This document contains no calculations or measurements, only machine-learned estimates of what each named method would give. Some random noise has been added.

For a system consisting of a Pd–Li defect pair (Pd_Si–Li_Si) in Si, the ML-estimated hybrid DFT (HSE06) binding energy (positive if they attract) (between neutral defects) is 1.5 eV.
The ML-estimated hybrid DFT (HSE06) prediction for the binding energy of the complex (neutral pair from neutral constituents, energy released on pairing) of a pair made of gold at a substitutional site and an interstitial sodium atom (Au<sub>Si</sub>–Na<sub>i</sub>) in diamond cubic elemental silicon is about 1.4 eV.
As for Bi on Si's site next to S on Si's site in diamond cubic Si (Fd-3m), the binding energy of the complex (neutral pair from neutral constituents, positive if bound) with ML-estimated hybrid DFT (HSE06) comes out at about 0.8 eV.
Result for a Be–W defect pair (Be_Ge–Wᵢ) in zinc blende Si₀.₅Ge₀.₅ (ordered alloy phase), ML-estimated hybrid DFT (HSE06) level, Eb (> 0 is attractive) for neutral defects: 1.68 eV.
Modelling a vacancy with one Bi and three C on neighbouring lattice sites in Si with ML-estimated hybrid DFT (HSE06), one finds that the total neutral-cluster binding energy is 3.88 eV.
ML-estimated hybrid DFT (HSE06) puts the total association energy (energy released when the vacancy and all dopants come together, all species neutral) for the vacancy-dopant cluster N2Se2V in diamond cubic Si (Fd-3m) at about 10.6 eV.
In the ML-estimated hybrid DFT (HSE06) description of the chlorine interstitial held at a single Be3V defect in silicon (Si), the trap binding energy (last interstitial only, all species neutral, positive if trapped) is about 5.58 eV.
